a-As-Sb-Te-S (27 at.% Sb, 17 at.% Te and 16 at.% S, balance As) by ML-r2SCAN+D3 (remark: a learned potential made the glass) → energy of formation per atom 0.03 eV/atom
cubic Co20Ti3B6 [#225], interchange of one Ti atom and one Co atom, charge: 0 by ML-r²SCAN → E_f (close antisite pair) 0.36 eV
Sr in contact with ZnSe (110) by ML-r²SCAN → energy per unit interface area -4.13 J m-2
Zr3Si2 on SiGe(110) by ML-r2SCAN with HSE06 band edges (remark: this method failed a lab check) → electron Schottky barrier 0.53 eV
cubic CoInSn [#216] by ML-r²SCAN → predicted electronic band gap 0.00 eV
rhombohedral Ge3B9Te24As8 [#166] by ML-r²SCAN → average lattice thermal conductivity κ_L at 300 K without isotope scattering (Boltzmann transport equation, r2SCAN) 1.17 W/(m·K)
triclinic Sc2VMoO6 [#1] by ML-r2SCAN+U → electronic part of the relative permittivity (ε_el) 5.39
BaNiGe [Pnma] by ML-PBEsol → electron-phonon resistivity at 300 K 129 μΩ-cm
monoclinic Cd4TlBiSb4 [#3] by ML-r2SCAN+rVV10 → shear modulus of elasticity 17.2 GPa
amorphous Hf₀.₅La₀.₃₉Zr₀.₁₁O₁.₂₂N₀.₃₉ by ML-r2SCAN+rVV10 (remark: a learned potential made the glass) → mass per unit volume 7.75 g/cm³
monoclinic Li2PdO3 [#4] by ML-r2SCAN+U → shear modulus of elasticity 64 GPa
MgAl2SiP4 [P-42m], P on Si's site by ML-r2SCAN with HSE06 band edges (remark: further charges may be stable) → (0/+) thermodynamic transition level above the valence band edge 1.77 eV
orthorhombic LaErLu2O6 [#26] by ML-r²SCAN → electronic dielectric permittivity ε_el (r2SCAN meta-GGA) 4.26
cobaltite (cobalt sulfarsenide), Co vacancy migration, ion charge: 1, path: the easiest by ML-r2SCAN on a learned potential's paths → migration barrier 2.67 eV
(001) tetragonal FrBa2Mg3AgBi2 surface [#87] by ML-r2SCAN+rVV10 → specific surface energy 0.41 J m-2
rhombohedral Ag2PtI6 [#148] by ML-HSE06 → predicted electronic band gap 1.49 eV